Properties predicted by machine learning for known or invented materials (not simulated directly):

Within ML-r2SCAN, Sm3SbO3 (C2/m) (remark: without LO-TO splitting) is found to have a top optical phonon of 525 cm⁻¹. Within ML-r2SCAN, BaV2O6 (barium metavanadate) (Pnma) (remark: without LO-TO splitting) is found to have a top optical phonon of 992 cm⁻¹. Within ML-r2SCAN, CaAl4O7 (calcium dialuminate) (Pnma) (remark: without LO-TO splitting) is found to have a top optical phonon of 996 cm⁻¹. Mg2Ti3Se8 (P213) was studied in ML-r2SCAN (remark: without LO-TO splitting), where its top optical phonon equals 317 cm⁻¹. CuCo(SO4)2 (P21/c) was studied in ML-r2SCAN (remark: without LO-TO splitting), where its top optical phonon equals 1261 cm⁻¹. HgC4O2H4Br2 (C2/m) was studied in ML-r2SCAN+rVV10 (remark: without LO-TO splitting), where its top optical phonon equals 3423 cm⁻¹. Within ML-r2SCAN, Ga2TaBi3O12 (C2/m) (remark: without LO-TO splitting) is found to have a top optical phonon of 765 cm⁻¹. Within ML-r2SCAN+rVV10, ScBr3 (scandium bromide) (R-3) (remark: without LO-TO splitting) is found to have a top optical phonon of 298 cm⁻¹. Within ML-r2SCAN, Mg2PtPb (P63/mmc) (remark: without LO-TO splitting) is found to have a top optical phonon of 247 cm⁻¹. Within ML-r2SCAN, Cu4MgO3 (Pmm2) (remark: without LO-TO splitting) is found to have a top optical phonon of 621 cm⁻¹. Within ML-r2SCAN, Ca2Zr6TaGaO17 (Pmma) (remark: without LO-TO splitting) is found to have a top optical phonon of 790 cm⁻¹. Within ML-r2SCAN+rVV10, BiSiTe3 (P-31m) (remark: without LO-TO splitting) is found to have a top optical phonon of 500 cm⁻¹. Ra2NdFeO5 (P21) was studied in ML-r2SCAN (remark: without LO-TO splitting), where its top optical phonon equals 691 cm⁻¹. Within ML-r2SCAN, BaFe2Ni12P2Rh6 (P4mm) (remark: without LO-TO splitting) is found to have a top optical phonon of 388 cm⁻¹. Within ML-r2SCAN+U, MnAs2O4 (Ccc2) (remark: without LO-TO splitting) is found to have a top optical phonon of 817 cm⁻¹. Mo5Ga2C4 (Cm) was studied in ML-r2SCAN (remark: without LO-TO splitting), where its top optical phonon equals 734 cm⁻¹. Cs2NaP (P63/mmc) was studied in ML-r2SCAN+rVV10 (remark: without LO-TO splitting), where its top optical phonon equals 206 cm⁻¹. Within ML-r2SCAN+U+rVV10, CH4VO(PO4)·H2O (P21) (remark: without LO-TO splitting) is found to have a top optical phonon of 3674 cm⁻¹. Within ML-r2SCAN, Nb3B2 (P4/mbm) (remark: without LO-TO splitting) is found to have a top optical phonon of 626 cm⁻¹. Within ML-r2SCAN, GeS (germanium monosulfide) (P63mc) (remark: without LO-TO splitting) is found to have a top optical phonon of 365 cm⁻¹. Within ML-r2SCAN, RbCd4(BO3)3 (P2/c) (remark: without LO-TO splitting) is found to have a top optical phonon of 1355 cm⁻¹. HfZrTi2O8 (Cm) was studied in ML-r2SCANh (remark: without LO-TO splitting), where its top optical phonon equals 808 cm⁻¹. Au3O2(CO3)2 (P21/c) was studied in ML-r2SCAN (remark: without LO-TO splitting), where its top optical phonon equals 1535 cm⁻¹. Within ML-r2SCAN, RbKNa2Li12Ge4O16 (I4/m) (remark: without LO-TO splitting) is found to have a top optical phonon of 806 cm⁻¹. Within ML-r2SCAN+rVV10, BiIn2Se4 (P4/nnc) (remark: without LO-TO splitting) is found to have a top optical phonon of 242 cm⁻¹. Within ML-r2SCAN, BaRu2As2 (I4/mmm) (remark: without LO-TO splitting) is found to have a top optical phonon of 275 cm⁻¹. Within ML-r2SCAN, Mg3Cr8GaPo14Te2 (R3m) (remark: without LO-TO splitting) is found to have a top optical phonon of 266 cm⁻¹. PbV6O11 (Cc) was studied in ML-r2SCAN+U (remark: without LO-TO splitting), where its top optical phonon equals 722 cm⁻¹. Cu2Th3S7 (Pnnm) was studied in ML-r2SCAN+rVV10 (remark: without LO-TO splitting), where its top optical phonon equals 381 cm⁻¹. Within ML-r2SCAN+rVV10, Mn2WSe4 (Pmn21) (remark: without LO-TO splitting) is found to have a top optical phonon of 278 cm⁻¹. NbAlGaRuO8 (I-42d) was studied in ML-r2SCAN (remark: without LO-TO splitting), where its top optical phonon equals 835 cm⁻¹. Al2SSe2 (I41md) was studied in ML-r2SCAN+rVV10 (remark: without LO-TO splitting), where its top optical phonon equals 495 cm⁻¹.